ML-r2SCAN+rVV10 gives B₁₄H₈O₂N₂Br₂ (P1̄) a hole effective mass of 5.4 m0.
ML-r2SCAN+U gives SrMgVF₆ (P3̄1c) (temp. 300 K) a κ_L (isotopically pure) of 3.8 W m⁻¹ K⁻¹.